Al₂₇.₈Ti₁₃.₁O₄₁.₄N₁₇.₇ glass | ML-r2SCAN+rVV10 (remark: a learned potential made the glass) | Young's modulus E: 168 GPa
amorphous Sn49Ga34Hf17 oxide | ML-r2SCAN+rVV10 (remark: a learned potential made the glass) | Young's modulus E: 133 GPa
amorphous Ge33As20Te40Se7 | ML-r2SCAN+rVV10 (remark: a learned potential made the glass) | Young's modulus E: 25.1 GPa
amorphous Ge54Te8S38 | ML-r2SCAN+rVV10 (remark: a learned potential made the glass) | Young's modulus E: 38.9 GPa
amorphous In49Ta32Ge19 oxide | ML-r2SCAN+rVV10 (remark: a learned potential made the glass) | Young's modulus E: 96 GPa
amorphous Ta58P42 | ML-DFT (r2SCAN) (remark: a learned potential made the glass; the modulus is about 15% above a fully relaxed glass's) | Young's modulus E: 194 GPa
amorphous W47Fe46Hf7 | ML-DFT (r2SCAN) (remark: a learned potential made the glass; the modulus is about 15% above a fully relaxed glass's) | Young's modulus E: 172 GPa
amorphous Ge4Te86Se10 | ML-r2SCAN+rVV10 (remark: a learned potential made the glass) | Young's modulus E: 18.6 GPa
amorphous Ga4As24Te42S30 | ML-r2SCAN+rVV10 (remark: a learned potential made the glass) | Young's modulus E: 19.0 GPa
amorphous Zr51Hf41Sr8 oxide | ML-r2SCAN+rVV10 (remark: a learned potential made the glass) | Young's modulus E: 132 GPa
amorphous Ge5Te84Se11 | ML-r2SCAN+rVV10 (remark: a learned potential made the glass) | Young's modulus E: 18.5 GPa
amorphous Hf0.67La0.33O1.548N0.191 | ML-r2SCAN+rVV10 (remark: a learned potential made the glass) | Young's modulus E: 118 GPa
Te₂₁Y₁₆.₅O₅₃.₇N₈.₇ glass | ML-r2SCAN+rVV10 (remark: a learned potential made the glass) | Young's modulus E: 63 GPa
amorphous Co53Zr13Fe12Si22 | ML-DFT (r2SCAN) (remark: a learned potential made the glass; the modulus is about 15% above a fully relaxed glass's) | Young's modulus E: 161 GPa
amorphous B59C41 (density 2.895 g/cm³) | ML-r2SCAN+rVV10 (remark: a learned potential made the glass) | Young's modulus E: 516 GPa
amorphous Ni63Hf21Co5N11 | ML-DFT (r2SCAN) (remark: a learned potential made the glass; the modulus is about 15% above a fully relaxed glass's) | Young's modulus E: 128 GPa
amorphous (HfO2)0.488(TiO2)0.349(Al2O3)0.163 | ML-r2SCAN+rVV10 (remark: a learned potential made the glass) | Young's modulus E: 144 GPa
amorphous (B2O3)0.407(HfO2)0.519(Nb2O5)0.074 | ML-r2SCAN+rVV10 (remark: a learned potential made the glass) | Young's modulus E: 77 GPa
Zr₁₉.₄Ta₇.₉La₅.₆O₆₇.₁ glass | ML-r2SCAN+rVV10 (remark: a learned potential made the glass) | Young's modulus E: 116 GPa
amorphous Sn26Te74 | ML-r2SCAN+rVV10 (remark: a learned potential made the glass) | Young's modulus E: 22.7 GPa
amorphous (ZnO)0.525(Ga2O3)0.25(GeO2)0.225 | ML-r2SCAN+rVV10 (remark: a learned potential made the glass) | Young's modulus E: 92 GPa
amorphous Hf0.92Si0.08O1.106N0.596 | ML-r2SCAN+rVV10 (remark: a learned potential made the glass) | Young's modulus E: 161 GPa
amorphous (SiO2)0.444(La2O3)0.185(HfO2)0.321(Lu2O3)0.049 | ML-r2SCAN+rVV10 (remark: a learned potential made the glass) | Young's modulus E: 90 GPa
amorphous (HfO2)0.779(Ta2O5)0.163(ZrO2)0.058 | ML-r2SCAN+rVV10 (remark: a learned potential made the glass) | Young's modulus E: 135 GPa